Estimated by a model fitted to DFT

La (111)–rutile-type GeO$_{2}$ (110) interface
functional: estimated r2SCAN+rVV10
remark: this method failed a lab check: a work of adhesion's change between two substrates
work of separation (WoS): 2.8 J/m²

Sr (001)–CoSi (110) interface
functional: estimated r2SCAN+rVV10
remark: this method has passed no lab check, and failed one on pairs that react
work of separation (WoS): 1.9 J/m²